Q: What does ML-r2SCAN+rVV10 give for PbSnS2 [P21/c] (at 300 K)?
A: The volumetric heat capacity at constant volume is 1.54 MJ/(m³ K).